# Approximate values from a learned model for real and hypothetical materials

1. Co7Ni5P4 [P1]: ML-r2SCAN meta-GGA estimated energy band gap 0.0 eV